compound; space group; case; method; remark; result
ML antimonene in contact with VN (100); -; -; ML-r2SCAN+rVV10 with HSE06 band edges; this method failed a lab check; electron barrier 0.44 eV
triclinic titanium scandium molybdenum oxide (Ti₈Sc₇MoO₂₄); P1̄; (203̄)-oriented surface; ML-r²SCAN; -; surface energy 1.40 J/m2
LiGaHf2O6; P-31m; -; ML-r²SCAN; without LO-TO splitting; highest zone-center phonon 695 cm-1
ZrRuCoCr; Pmmm; -; ML-r²SCAN; -; plasma frequency 3.74 eV
monoclinic LaInO₃ (lanthanum indate); C2/c; -; ML-HSE; -; estimated band gap 4.01 eV
HfAu; Pm-3m; neutral Au vacancy, Au-rich; ML-r²SCAN; -; formation energy 1.85 eV
amorphous lanthanum silicon oxide (Si/(La+Si) = 0.1); -; -; ML-r2SCAN with HSE06's shift; "a learned potential made the glass; this method failed a lab check"; estimated Tauc gap 5.06 eV
rhombohedral Pd₂CuGa intermetallic; R3m; (112̄0)-oriented surface; ML-RPBE; -; adsorption energy of OH by RPBE 0.25 eV